Surrogate-model predictions.

film of L10 MnPt(110) on cubic PtP$_{2}$(110)
functional: ML-r2SCAN+rVV10 with HSE06 band edges
remark: this method failed a lab check
electron barrier: 1.03 eV

monoclinic CaK$_{2}$NpTe$_{4}$ (#10)
functional: ML-r2SCAN+rVV10
mean electron effective mass: 6.7 electron masses

interface of KTa$_{0.5}$Sb$_{0.5}$O$_{3}$ with BaZr$_{0.75}$Ti$_{0.25}$O$_{3}$ on a (001) LaScO$_{3}$ substrate
functional: an ML model of a dielectric-dependent hybrid + SOC
remark: this method failed a lab check
hole barrier from the first layer into the second: -0.19 eV

triclinic Cl$_{18}$Co$_{2}$FeGa$_{4}$ (#2)
functional: ML-r2SCAN+U+rVV10
remark: without LO-TO splitting
highest zone-center phonon frequency: 402 cm⁻¹

tetragonal In$_{3}$MnTb$_{2}$ (#130)
functional: ML-r²SCAN
shear modulus: 39.0 GPa

melt-quenched amorphous S-Sb-Ge (13 at.% Sb and 12 at.% Ge, balance S)
functional: ML-HSE
remark: a learned potential made the glass
predicted gap without tail states: 2.57 eV

monoclinic Na$_{2}$NpRh$_{2}$S$_{6}$ (#12)
functional: ML-r²SCAN
bulk modulus: 48.7 GPa

Li2CaHf10Ag5 (I4mm)
functional: ML-r²SCAN
plasma frequency: 2.84 eV